ML estimates for real and hypothetical materials (not simulated directly).

When Ti8OSb2 in Immm is calculated with ML-r2SCAN, the predicted bandgap is 0.0 eV.
We ran ML-r2SCAN on the amorphous SiO2–crystalline WAlN2 interface (remark: a learned potential made the glass; this method failed a lab check) and found that its effective workfunction Φ_eff is 4.0 eV.
We ran ML-r2SCAN on Na2YMoO4(PO4) in Ibca and found that its formation energy per atom is -2.7 eV atom⁻¹.
When a neutral vacancy on the indium sublattice (VIn) in Ce2Hf3Al16In9Pt6 in Pnma (In-rich) is calculated with ML-r2SCAN, the E_form is 0.7 eV.